Values estimated by a neural network for materials that may not exist (not calculations).

[ML-r2SCAN+U] monoclinic Bi2Co3CuO11P (space group Cm): crystallographic density D_x = 6.73 g/cc
[ML-r2SCAN+U] monoclinic Co3Mn2O9Tl (space group C2): crystallographic density D_x = 6.74 g/cc
[ML-r2SCAN+rVV10] Sr2Zn3Bi2Sb2 (space group I-4m2): crystallographic density D_x = 6.81 g/cc
[ML-r2SCAN+U] orthorhombic Mn2NbO5 (space group Pbam): crystallographic density D_x = 5.21 g/cc
[ML-DFT (r2SCAN)] cubic Ag4Hg8MnRuTl8 (space group P-43m): crystallographic density D_x = 11.7 g/cc
[ML-DFT (r2SCAN)] tetragonal As3C3Ni2Ta4 (space group I4mm): crystallographic density D_x = 11.5 g/cc
[ML-hybrid DFT (HSE06)] cubic CuMgS2 (space group F-43m): crystallographic density D_x = 3.22 g/cc
[ML-DFT (r2SCAN)] hexagonal Al2LaZn9 (space group P6/mmm): crystallographic density D_x = 6.45 g/cc
[ML-DFT (r2SCAN)] monoclinic Au2Ba8FePd (space group P2/m): crystallographic density D_x = 4.97 g/cc
[ML-DFT (r2SCAN)] orthorhombic CaPPd2 (space group Pnma): crystallographic density D_x = 6.83 g/cc
[ML-r2SCAN+rVV10] orthorhombic AsLaO (space group Pnma): crystallographic density D_x = 6.33 g/cc
[ML-r2SCAN+rVV10] monoclinic C6H16CdN2O11 (space group C2/c): crystallographic density D_x = 2.13 g/cc
[ML-DFT (r2SCAN)] orthorhombic Au3Ba2Zn (space group Imm2): crystallographic density D_x = 9.08 g/cc
[ML-r2SCAN+rVV10] triclinic HfKSe3 (space group P-1): crystallographic density D_x = 5.29 g/cc
[ML-DFT (r2SCAN)] orthorhombic Co3LuPd11Sc12 (space group Cmme): crystallographic density D_x = 7.29 g/cc
[ML-DFT (r2SCAN)] rhombohedral As2GeTl (space group R-3m): crystallographic density D_x = 7.60 g/cc